Machine-learning estimates, not calculations

Sc3InN(110) (Pm-3m) on an Ag2F(10-10) (P-3m1) substrate was studied in estimated r2SCAN+rVV10, where its work of separation equals 3.52 J/m².
Within estimated r2SCAN+rVV10, Fd-3m TiW(100) [bcc (100)] on P-3m1 SnS2(0001) (remark: this method failed a lab check: work of separation) is found to have a work of separation of 4.16 J/m².
Within estimated r2SCAN+rVV10, Nb4N5(100) (I4/m) on a CuAu(001) (P4/mmm) substrate is found to have a work of separation of 2.44 J/m².
Fm-3m Co2FeSi(111) on Fm-3m LiF(100) was studied in estimated r2SCAN+rVV10 (remark: this method failed a lab check: work of separation), where its work of separation equals 0.52 J/m².
Within estimated r2SCAN+rVV10, HfIr3(100) (Pm-3m) on a LaRh(010) (Cmcm) substrate is found to have a work of separation of 4.11 J/m².
Within estimated r2SCAN+rVV10, Cmmm Nb5B6(010) on I4/mmm In(110) is found to have a work of separation of 3.18 J/m².
PdTe(10-10) (P6_3/mmc) on a K2SnCl6(100) (Fm-3m) substrate was studied in estimated r2SCAN+rVV10 (remark: this method failed a lab check: work of separation), where its work of separation equals 0.19 J/m².
Ca(110) (Fm-3m) on a Ba2PbO4(001) (I4/mmm) substrate was studied in estimated r2SCAN+rVV10 (remark: this method failed a lab check: work of separation), where its work of separation equals 1.92 J/m².
Within estimated r2SCAN+rVV10, RuO2(110) (P4_2/mnm) on a PbTe(100) (Fm-3m) substrate (remark: this method failed a lab check: work of separation) is found to have a work of separation of 0.91 J/m².
P4/nmm ZrS(001) on Fm-3m ZrO2(111) was studied in estimated r2SCAN+rVV10 (remark: this method failed a lab check: work of separation), where its work of separation equals 0.71 J/m².
Ir(001) deposited on MoB(110) was studied in estimated r2SCAN+rVV10 (remark: this method has passed no lab check, and failed one on pairs that react), where its work of separation equals 5.15 J/m².
KAlF4(001) (P4/mbm) on a CuI(11-20) (P6_3mc) substrate was studied in estimated r2SCAN+rVV10, where its work of separation equals 0.2 J/m².
Within estimated r2SCAN+rVV10, Ir(001) on CeO2(110) (fluorite structure) (remark: this method failed a lab check: a work of adhesion's change between two substrates) is found to have a work of separation of 2.07 J/m².
Within estimated r2SCAN+rVV10, SnS2(0001) (P-3m1) on a CdAs2(100) (I4_122) substrate is found to have a work of separation of 0.48 J/m².
Within estimated r2SCAN+rVV10, Ni3P(110) (I-4) on a Sr2Ru3O10(100) (C2/m) substrate is found to have a work of separation of 1.33 J/m².
Hf(10-10) (P6_3/mmc) on a TaSb2(001) (C2/m) substrate was studied in estimated r2SCAN+rVV10, where its work of separation equals 3.39 J/m².
Within estimated r2SCAN+rVV10, CaCl2(100) (Pnnm) on a RbCl(100) (Fm-3m) substrate is found to have a work of separation of 0.16 J/m².
P63/mmc TaS2(0001) on Fd-3m LuRh2(111) was studied in estimated r2SCAN+rVV10, where its work of separation equals 2.54 J/m².
Pm-3m MgAg(110) on I41/amd HfSiO4(101) was studied in estimated r2SCAN+rVV10 (remark: this method failed a lab check: work of separation), where its work of separation equals 1.65 J/m².
Fm-3m Pt(110) on Pnma YScO3(001) was studied in estimated r2SCAN+rVV10 (remark: this method failed a lab check: work of separation), where its work of separation equals 2.1 J/m².
Within estimated r2SCAN+rVV10, Ta3B2(100) (P4/mbm) on a ZrSiO4(100) (I4_1/amd) substrate (remark: this method failed a lab check: work of separation) is found to have a work of separation of 2.11 J/m².
Within estimated r2SCAN+rVV10, TiPtSn(110) (F-43m) on a La3TaO7(001) (Cmcm) substrate is found to have a work of separation of 1.69 J/m².
Within estimated r2SCAN+rVV10, Fm-3m LiF(100) on Pnma BiCuS2(001) is found to have a work of separation of 0.21 J/m².
Within estimated r2SCAN+rVV10, V2AlC(0001) (P6_3/mmc) on a CaNb2O6(100) (Pbcn) substrate (remark: this method failed a lab check: work of separation) is found to have a work of separation of 0.45 J/m².
Within estimated r2SCAN+rVV10, SiC2N4(110) (Pn-3m) on a PbTe(110) (Fm-3m) substrate is found to have a work of separation of 0.37 J/m².
Pm(0001) (P6_3/mmc) on a GeO2(110) (P4_2/mnm) substrate was studied in estimated r2SCAN+rVV10 (remark: this method failed a lab check: work of separation), where its work of separation equals 2.72 J/m².
Within estimated r2SCAN+rVV10, Li(110) deposited on SrO(110) (remark: this method failed a lab check: a work of adhesion's change between two substrates) is found to have a work of separation of 1.45 J/m².
Within estimated r2SCAN+rVV10, P63/mmc Lu(10-11) on P6/mmm LaCu2(10-11) is found to have a work of separation of 2.35 J/m².
Within estimated r2SCAN+rVV10, WC(10-10) (P-6m2) on a BeTe(110) (F-43m) substrate (remark: this method failed a lab check: work of separation) is found to have a work of separation of 1.14 J/m².
Pt(110) (Fm-3m) on a GaAs(100) (F-43m) substrate was studied in estimated r2SCAN+rVV10 (remark: this method failed a lab check: work of separation), where its work of separation equals 3.1 J/m².
Within estimated r2SCAN+rVV10, Sm(0001) (P6_3/mmc) on a ZnO2H2(010) (P2_12_12_1) substrate (remark: this method failed a lab check: work of separation) is found to have a work of separation of 2.11 J/m².
Within estimated r2SCAN+rVV10, Pm-3m RuAl(100) on P4/mbm Mo3B2(110) is found to have a work of separation of 6.97 J/m².